Estimated by a model fitted to DFT

Q: What does estimated r2SCAN+rVV10 give for an orthorhombic titanium monosilicide (001)/trigonal CaO₂H₂(0001) junction (remark: this method failed a lab check: work of separation)?
A: The interfacial work of separation is 0.8 J m⁻².

Q: What does estimated r2SCAN+rVV10 give for a tetragonal tetrapalladium sulfide (001)/δ-Ni₂Si(001) junction?
A: The interfacial work of separation is 4.36 J m⁻².